Estimates from a network trained on simulations:

ML-r2SCAN shifted to the HSE06 gap run on Sr4Sm2Zn2O9 (space group P-4n2) finished: refractive index at 589 nm (along c) = 1.95
ML-r²SCAN run on BaMgAgZn2 (space group Imm2) finished: resistivity times mean free path along worst axis = 16.4 ×10⁻¹⁶ Ω m²